Machine-learning estimates, not calculations

Q: What does surrogate HSE06 give for the C–Li complex (C_Hf–Li_i) in m-HfO2?
A: The binding energy for C_Hf^{••} + Li_i^{•} -> (C_Hf–Li_i)^{•••} (positive means attraction) is 0.8 eV.